Source of all values: a machine-learned model estimating the named method's output, not calculations or measurements. Some random noise has been added.

As for the S_i–W_Si complex in zinc-blende Si0.5Ge0.5 (alloy with ordered site occupancy), the association energy (positive means attraction) for neutral pair from neutral constituents with ML-predicted hybrid DFT (HSE06) comes out at 1.94 eV.
The table lists the ML-predicted hybrid DFT (HSE06) trapping energy (energy released when the neutral cluster binds one more neutral interstitial) for the B2V complex in silicon with an interstitial nitrogen atom attached as 3.49 eV.
Next is niobium at an interstitial site held at a cluster of three Zn substituted next to a vacancy in diamond-cubic Ge (Fd-3m), where ML-predicted hybrid DFT (HSE06) puts the interstitial trapping energy (energy before capture minus energy after, neutral charge states throughout) at about 2.1 eV.
The predicted work of separation after relaxation for the Nb(110)/corundum-type Al₂O₃(112̄0) interface after the addition of 5.6 boron atoms per square nanometre (remark: not checked against measurements), using ML-predicted DFT (r2SCAN), is about 1.4 J/m².
With the ML-predicted DFT (r2SCAN) functional, the solute segregation energy (energy with the dopant at its preferred interface site less that with it in the semiconductor) for antimony occupying one Si site at the interface between TiPt₃ and Si(111) (remark: an idealized interface) works out to -1.5 eV.
Here the binding energy (positive if they attract) (between neutral defects) for an yttrium substitutional on boron paired with a zirconium interstitial in cubic boron monoarsenide is given by ML-predicted hybrid DFT (HSE06) as 2.0 eV.
The ML-predicted hybrid DFT (HSE06) E_bind (neutral pair from neutral constituents, energy released on pairing) for the W_Si–Hf_Si complex in silicon is 2.2 eV.
As for a complex of a Fe substitutional on Ge and a Re substitutional on Ge in zincblende SiGe (long-range-ordered alloy), the association energy (positive if bound) for neutral defects with ML-predicted hybrid DFT (HSE06) comes out at 0.2 eV.
With the ML-predicted DFT (r2SCAN) functional, the segregation energy (final minus initial energy as the dopant leaves the semiconductor interior for the best interface site) for silver at an interstitial site at the buried interface of YGe-covered SiGe(110) (remark: an idealized interface) works out to -1.0 eV.
Note that the ML-predicted r2SCAN+rVV10 relaxed separation work (lower of the values for leaving the impurity on the film or on the substrate) for Co(0001) deposited over a sheet density of 6.0e14 carbon atoms per cm² on Al-ended V₂AlC(0001) (remark: this method has passed no lab check, and failed one on pairs that react) is about 3.4 J/m².
According to ML-predicted hybrid DFT (HSE06), the pairing energy (energy cost of separating the pair) for neutral defects for a Taᵢ-Bi_O pair in ZnGaInO₄ (P2/m, an ordered alloy) equals 1.4 eV.
The relaxed work of separation (cost per unit area of detaching the film, with the impurity on the more favourable face) obtained with ML-predicted DFT (r2SCAN) for Ir(111) in contact with RuO₂(101) across an interface containing 2/3 ML of aluminum (remark: not checked against measurements) is 3.54 J/m².
For diamond-cubic germanium containing the molybdenum interstitial attached to the vacancy-dopant cluster P3V, the sequential binding energy (energy with which the preformed neutral cluster holds one further neutral interstitial) at the ML-predicted hybrid DFT (HSE06) level of theory is about 3.48 eV.
Method: ML-predicted hybrid DFT (HSE06); property: association energy (neutral defects, > 0 is attractive); structure: interstitial Ru next to interstitial W in diamond cubic Si (Fd-3m); value: 1.1 eV.
Applied to the boron interstitial at the boundary between Si(111) and a film of V₃Sn (relaxed from COD 1540204) (remark: an idealized interface), ML-predicted DFT (r2SCAN) gives the segregation energy per atom (most stable interface position minus a position inside the semiconductor) as -3.3 eV.
The ML-predicted DFT (r2SCAN) number for the interface segregation energy (referenced to the dopant inside the semiconductor, negative if the best interface site attracts it) of arsenic on a host lattice site at the plane of contact between Re and SiGe(110) (remark: an idealized interface) is -1.0 eV.
